Machine-learning estimates, not calculations

* P63/mmc Tl(10-11) on R-3m Ge4As2Te7(0001): surrogate r2SCAN+rVV10 (remark: this method failed a lab check: work of separation) separation work 0.53 J m-2
* NbAs(001) (I41md) on Mo3B2(100) (P4/mbm): surrogate r2SCAN+rVV10 separation work 4.69 J m-2
* NbP(001) (I41md) on ZrSi2(001) (Cmcm): surrogate r2SCAN+rVV10 separation work 3.71 J m-2
* Ir4Si5(001) (P21/m) on InP(100) (F-43m): surrogate r2SCAN+rVV10 (remark: this method failed a lab check: work of separation) separation work 2.39 J m-2